crystal & space group & system & functional & result \\
\hline
triclinic Mn$_4$O$_3$(AsO$_4$)$_2$ & P$\bar{1}$ & T/K = 300 & ML-r²SCAN+U & isotopically pure lattice thermal conductivity 2.8 W/(m K) \\
monoclinic Cu$_2$MgSiTeSe$_3$ & Cm & - & ML-r2SCAN & mean lattice thermal conductivity with one isotope of each element at 300 K by the Boltzmann equation in r2SCAN 4 W/(m K) \\
orthorhombic K$_2$La$_2$SiSeS$_6$ & Immm & T/K = 300 & ML-r²SCAN+rVV10 & isotopically pure lattice thermal conductivity 0.7 W/(m K) \\
Na2Ca6Ga2Ge3S16 & Pmn21 & temperature: 300 & ML-r²SCAN+rVV10 & mean lattice thermal conductivity with one isotope of each element at 300 K by the Boltzmann equation in r2SCAN 0.8 W/(m K) \\
monoclinic DyTiO$_3$Br & C2/m & - & ML-r2SCAN & mean lattice thermal conductivity with one isotope of each element at 300 K by the Boltzmann equation in r2SCAN 3.1 W/(m K) \\
monoclinic MnGeO$_2$ & C2/m & - & ML-r2SCAN & mean lattice thermal conductivity with one isotope of each element at 300 K by the Boltzmann equation in r2SCAN 4 W/(m K) \\
tetragonal MgTiNi$_2$Bi$_2$ & I$\bar{4}$2d & temperature: 300 & ML-r2SCAN & mean lattice thermal conductivity with one isotope of each element at 300 K by the Boltzmann equation in r2SCAN 7 W/(m K) \\
orthorhombic InAl$_2$N$_3$ & Cmc2$_1$ & temperature: 300 & ML-r²SCAN+rVV10 & mean lattice thermal conductivity with one isotope of each element at 300 K by the Boltzmann equation in r2SCAN 65 W/(m K) \\
hexagonal K$_6$Na$_3$GaSb$_4$ & P6$_3$/mmc & temperature: 300 & ML-r²SCAN+rVV10 & mean lattice thermal conductivity with one isotope of each element at 300 K by the Boltzmann equation in r2SCAN 0.8 W/(m K) \\
rhombohedral ScAlCr$_2$O$_6$ & R3 & T/K = 300 & ML-r²SCAN+U & isotopically pure lattice thermal conductivity 21 W/(m K) \\
monoclinic CaYCrRuO$_6$ & C2/c & T/K = 300 & ML-r²SCAN+U & isotopically pure lattice thermal conductivity 6 W/(m K) \\
orthorhombic ZnSrGeO$_4$ & Pnma & T/K = 300 & ML-r²SCAN+U & isotopically pure lattice thermal conductivity 3.2 W/(m K) \\